Machine-learning estimates, not calculations

Compound  Theory  Ideal work of separation (W$_{sep}$) [J/m2]
Fddd TiGe2(001) on Fm-3m TbAs(100)  ML-r2SCAN+rVV10  1.39
cubic ruthenium aluminide (100) on top of tetragonal TaRu (111)  ML-r2SCAN+rVV10  6.41
Pnma TiSi(110) on Cmcm ZrSi(001)  ML-r2SCAN+rVV10  2.63
cubic cobalt chromite (110) on top of cubic germanium (110)  ML-r2SCAN+rVV10  1.63
tetragonal NdSF (001) on top of tetragonal praseodymium oxyiodide (001)  ML-r2SCAN+rVV10  0.45
hexagonal ZrNi$_{3}$ (10-11) on top of hexagonal scandium diboride (0001)  ML-r2SCAN+rVV10  5.71
cubic silver (111) on top of cubic SrTl (110)  ML-r2SCAN+rVV10  1.64
F-43m AlSb(110) on F-43m CdSe(110)  ML-r2SCAN+rVV10  1.29